Rough figures, taken from calculations and perturbed at random.

If approximate HSE06 hybrid DFT is used for a complex of substitutional Zr on the Al site and substitutional C on the O site in α-Al2O3 (remark: C_O–Zr_Al(+5) may not be converged; C_O–Zr_Al(+4) may not be converged; the host may rearrange around C_O–Zr_Al(+4); the host may rearrange around C_O–Zr_Al(+5)), the resulting (+5/+4) charge transition level above the VBM is about 0.99 eV.
The approximate HSE06 hybrid DFT data give the binding energy (> 0 is attractive) for neutral defects for a complex of substitutional S on the P site and substitutional Mg on the Ga site in GaP as 3.1 eV.
Within approximate r2SCAN meta-GGA, the 3D migration barrier for interstitial Zr (Zr_i) diffusion in rhombohedral TaLiO3 (R3c, rhombohedral, rhombohedral, net charge +4) (remark: The r2SCAN search in the smaller supercell gave a path whose top lies 0.2 eV above this path's highest saddle in that same cell; In r2SCAN the search met a form with two or more host atoms on other elements' sites, 1.7 eV under the path's top) comes to about 4.08 eV.
This section concerns the HfSe3(001)/ZnSe(100) heterojunction, whose barrier height for electrons going from the substrate to the film in approximate r2SCAN+rVV10 with HSE06 band edges is -1.9 eV.
In the case of Ge migration by the interstitial mechanism in SiC (F-43m, 3C, charge +4), the 3D migration barrier from approximate HSE06 hybrid DFT is 4.13 eV.
In this work, the binding energy (> 0 is attractive) for Al_Si (q = -1) + C_N (q = +1) -> (Al_Si-C_N) (q = 0) for a complex of substitutional C on the N site and substitutional Al on the Si site in β-Si3N4 at the approximate HSE06 hybrid DFT level is 0.42 eV.
The short answer is that the approximate r2SCAN meta-GGA lowest calculated energy vs. the NN pair (charge 0, separation 4.71 Å) for a complex of substitutional N and substitutional Al in Ge is 1.13 eV.
Density functional theory with approximate HSE06 hybrid DFT puts the binding energy (> 0 is attractive) for neutral defects for a complex of substitutional Al on the Zn site and substitutional Ag on the Zn site in zinc-blende ZnS at 3.61 eV.
For Sb migration by the interstitial mechanism in HfZrO4 (Pc, ordered ferroelectric, charge -1) (remark: In r2SCAN a form with the displaced host atom further from the guest, or the host further rearranged, lies up to 0.4 eV below the lowest compact form), approximate r2SCAN meta-GGA gives the activation barrier for 3D migration (upper bound) as 2.61 eV.
Question: For a complex of a N monovacancy and substitutional O on the N site in β-Si3N4 (P63/m, hexagonal) (remark: O_N–v_N(-2) has rearranged away from the named sites; the host may rearrange around O_N–v_N(-3)), what is the (-2/-3) charge transition level below the CBM in approximate HSE06 hybrid DFT? Answer: about 0.26 eV.
